ML estimates for possibly hypothetical materials:

RbKFe2Br8 (P-1) by ML-r²SCAN+U+rVV10 → electron effective mass along the c axis 32 mₑ
Ba3GaO4F (I4/mcm) by ML-r²SCAN → electron effective mass along the c axis 0.61 mₑ
UBa₂LiO₅ (No. 36) by ML-r²SCAN → electron effective mass along the c axis 2.52 mₑ
InKSe₂ (No. 15) by ML-r²SCAN+rVV10 → electron effective mass along the c axis 0.259 mₑ
InBrF₂ (No. 154) by ML-r²SCAN → electron effective mass along the c axis 0.39 mₑ
RhOF (No. 92) by ML-r²SCAN → electron effective mass along the c axis 2.11 mₑ
Rb2K2HgBi2 (R-3m) by ML-r²SCAN+rVV10 → electron effective mass along the c axis 0.163 mₑ
LiTaSe2 (P63/mmc) by ML-r²SCAN → electron effective mass along the c axis 0.37 mₑ
Zn₂GeSnAs₄ (No. 82) by ML-r²SCAN+rVV10 → electron effective mass along the c axis 0.059 mₑ
SrBeTh2N4 (Cmcm) by ML-r²SCAN → electron effective mass along the c axis 1.08 mₑ
KTl3Cl4 (Cmmm) by ML-r²SCAN+rVV10 → electron effective mass along the c axis 0.34 mₑ
NaHg(OCN)3 (Pnma) by ML-r²SCAN → electron effective mass along the c axis 4.1 mₑ